None of the values below was calculated or measured; each is a machine-learned estimate of what the named method would yield. Some random noise has been added.

We consider B on Ge's site next to interstitial Sc in zinc-blende SiGe (F-43m, an ordered alloy), for which the ML-predicted HSE06 hybrid DFT binding energy E_b (neutral pair from neutral constituents, isolated defects minus complex) is 2.0 eV.
Applied to a Se dopant on a S site next to a F dopant on a S site in 2H-MoS2 (P63/mmc), ML-predicted HSE06 hybrid DFT gives the pairing energy for neutral pair from neutral constituents (positive = bound) as 0.5 eV.
Here the best-site segregation energy (interface minus semiconductor interior) for indium at a site normally held by Si at the boundary between silicon(100) and a film of tungsten digermanide (remark: an idealized interface) is given by ML-predicted r2SCAN meta-GGA as about -1.35 eV.
The ML-predicted HSE06 hybrid DFT result for the pairing energy (isolated defects minus complex) for neutral defects of C on Si's site next to Pt on Si's site in beta-Si3N4 (P63/m) is about 1.33 eV.
Our ML-predicted r2SCAN meta-GGA estimate of the dopant segregation energy for the B_Si substitutional defect at the interface of tantalum on SiGe(100) (remark: an idealized interface) is -0.9 eV.
The best-site segregation energy obtained with ML-predicted r2SCAN meta-GGA for nitrogen at an interstitial site at the boundary between SiGe(110) and a film of Ca<sub>5</sub>Ge<sub>3</sub> (remark: an idealized interface) is -2.7 eV.
For a system consisting of Al<sub>0.6</sub>Ti<sub>0.4</sub>O<sub>1.7</sub> on silicon(100) with a single copper interstitial at the interface (remark: an idealized interface; a learned potential made the glass), the ML-predicted r2SCAN meta-GGA interface segregation energy (lowest-energy interface site minus semiconductor bulk site) is -0.5 eV.
For reference, the ML-predicted HSE06 hybrid DFT binding energy (positive if they attract) (between neutral defects) for Ca on Ga's site next to Re on Ga's site in β-Ga2O3 (C2/m) is 1.4 eV.
System: osmium(0001) on B-type pentoxide-structured niobium pentoxide (110) with 1.2e15 phosphorus atoms per square centimetre where the two meet (remark: not checked against measurements); functional: ML-predicted r2SCAN meta-GGA; relaxed work of separation (impurity left on the energetically preferred surface): 0.38 J m⁻².
For a system consisting of an interface holding 10.3 sulfur atoms per square nanometre between calcium(111) and aluminium diboride-structured scandium diboride (10-11) (remark: not checked against measurements), the ML-predicted r2SCAN meta-GGA work of separation (relaxed, with the impurity staying on whichever surface gives the lower energy) is 0.7 J m⁻².
With exchange and correlation described by ML-predicted r2SCAN meta-GGA, the interface segregation energy for a single iron interstitial at an interface site in the yttrium zirconate/Si<sub>3</sub>Ge(001) stack (remark: an idealized interface; a learned potential made the glass) is -0.8 eV.
In ML-predicted r2SCAN meta-GGA, the interface segregation energy (lowest-energy interface site minus semiconductor bulk site) associated with the chromium interstitial at the interface that SiGe(100) forms with zirconium monogermanide (remark: an idealized interface) is -2.6 eV.
With the ML-predicted HSE06 hybrid DFT functional, the association energy (positive if bound) for neutral defects for a silicon–selenium defect pair (Si_Ga–Se_N) in wurtzite gallium nitride (P63mc) works out to 1.0 eV.
ML-predicted r2SCAN+rVV10 | ruthenium aluminide (110) bonded to rhenium diboride-structured rhenium diboride (10-10) with an amount of silicon equivalent to 1/4 ML in between (remark: this method has passed no lab check, and failed one on pairs that react) | relaxed adhesion energy (work per area to split the interface, minimized over which surface keeps the impurity) | 3.01 J m⁻²
This section concerns Cd on Ge's site next to interstitial Cl in diamond-cubic Ge (Fd-3m), whose pair binding energy (neutral pair from neutral constituents, > 0 is attractive) in ML-predicted HSE06 hybrid DFT is about 1.41 eV.
If ML-predicted HSE06 hybrid DFT is used for a complex of an extra fluorine atom on the monolayer and silicon on the W sublattice at nearest-neighbour separation in 1L tungsten disulfide, the resulting pair binding energy (energy of the isolated neutral defects minus that of the neutral pair) is 1.62 eV.
Evaluating the binding energy E_b for neutral pair from neutral constituents (positive = bound) for the complex formed by substitutional Te on the O site and substitutional Ga on the Zr site in baddeleyite (zirconia) with ML-predicted HSE06 hybrid DFT gives about 2.9 eV.
We report the ML-predicted HSE06 hybrid DFT pair binding energy (neutral pair from neutral constituents, positive means attraction) for the Ba_Ge–Cr_i complex in zinc-blende SiGe (compositionally ordered alloy) as 2.2 eV.
